Values estimated by a neural network for known or invented materials (not calculations)

Calculations on La2O6ScY [No. 14] with ML-r²SCAN yield a predicted E_gap of 4.8 eV.
With ML-r²SCAN, we obtain for CuMn2V6 [No. 12] a predicted E_gap of 0.0 eV.
Calculations on CdSc3CO3 [Pm-3m] with ML-r²SCAN yield a predicted E_gap of 0.0 eV.
With ML-r²SCAN, we obtain for AcLi2N4Re [No. 31] a predicted E_gap of 2.7 eV.